formula	symmetry	functional	slope of ln(magnetic moment) vs. ln(volume)
Mn2IrSn	Imm2, no. 44	ML-r²SCAN	0.68
PtNiScIr	Pmmm, no. 47	ML-r²SCAN	3.65
Ca4ZnFe3Sn8O24	P2, no. 3	ML-r²SCAN+U	0.03
Ca3Mn2O6	R-3m	ML-r²SCAN+U	0.22
Co2Ni6Ir	C2/m	ML-r²SCAN	0.70
ordered Ga1.5Al1.5Cr	P6_3/mcm, no. 193	ML-r²SCAN	1.98
La3Hf4Ni2Bi6	Cm, no. 8	ML-r²SCAN	3.49
Tl2OsO5	I-4c2	ML-r²SCAN+U	0.15
FeAc	F-43m, no. 216	ML-r²SCAN	0.66
Ge2Mo3O8	P-1, no. 2	ML-r²SCAN+U	0.29
Sr7Mn10Fe7BN14	P4/mmm, no. 123	ML-r²SCAN	0.65
Ca2MnSiO6	I4/m, no. 87	ML-r²SCAN+U	0.55
Sc5CoPd4	P4/mmm, no. 123	ML-r²SCAN	1.53
V16PSe15	Imm2	ML-r²SCAN	0.93
CrNi9Ge2	P4/mmm, no. 123	ML-r²SCAN	1.71
TiMnCu2F8	Cmc2_1, no. 36	ML-r²SCAN+U	0.00